Estimates, from a fitted model

Each compound, then its ML-estimated lattice constant c [ångströms]
BaHgF4 (P4/mmm): 8.50
Yb0.9Pr0.1Ni3 (R-3m): 18.92
C8H16CdMnN12O8 (I-4): 9.36
TbCu2.02Ga9.98 (I4/mmm): 11.56
Mg0.7Li0.3 (P63/mmc): 10.56
KCa5V2ClO10 (P-3): 5.85
Au2ZrBr6 (P4/mnc): 10.76
OsCl3 (P63/mcm): 9.63
Cu0.18Hf0.4Sn0.6Se2 (P-3m1): 14.61
KLiCuSe2 (P-3m1): 11.41
SiSbSe3 (R-3): 20.90
RbPr3H6S2O14 (R-3m): 13.24
CePbAu (P63mc): 8.06
TbY2BrO4 (P4/mmm): 10.47
CsEuPdO2 (P-3m1): 10.05
PPd2Sn (I4/mmm): 8.28
Ti0.5Co0.56Bi0.5Pb0.44O3 (P4mm): 7.70
H2Eu1.78La0.08Nb3O10 (I4/mmm): 14.36
Ba4Sm4Zn3IrO15 (P63mc): 6.34
Ce2Cr4.4Fe12.6Se0.71 (R-3m): 10.13
Pr0.85Yb0.15 (P63/mmc): 15.88
Ba2CoO2Mn2S2 (I4/mmm): 17.45
Sn0.3In0.7Bi2Te4 (R-3m): 44.53
Ce4In2P5 (P-3m1): 10.95